Properties predicted by machine learning for materials that may not exist (not calculations):

[ML-r2SCAN+rVV10] La2O3-doped P2O5 glass (23 mol% La2O3) (remark: a learned potential made the glass): energy of formation ΔEf = -2.70 eV atom⁻¹
[ML-r2SCAN+rVV10] Se62Ge21Te17 glass (remark: a learned potential made the glass): energy of formation ΔEf = -0.10 eV atom⁻¹
[ML-r2SCAN meta-GGA] non-crystalline Mo48Ni31P11Sc10 (remark: a learned potential made the glass): energy of formation ΔEf = -0.10 eV atom⁻¹
[ML-r2SCAN+rVV10] amorphous La54B46 oxide (remark: a learned potential made the glass): energy of formation ΔEf = -3.33 eV atom⁻¹
[ML-r2SCAN meta-GGA] amorphous Ni75Ba13Hf12 (remark: a learned potential made the glass): energy of formation ΔEf = -0.09 eV atom⁻¹
[ML-r2SCAN+rVV10] As54Se29Te17 glass (remark: a learned potential made the glass): energy of formation ΔEf = 0.05 eV atom⁻¹
[ML-r2SCAN+rVV10] amorphous Ge18Se70S12 (remark: a learned potential made the glass): energy of formation ΔEf = -0.08 eV atom⁻¹
[ML-r2SCAN+rVV10] amorphous Zn52W35Ga13 oxide (remark: a learned potential made the glass): energy of formation ΔEf = -1.97 eV atom⁻¹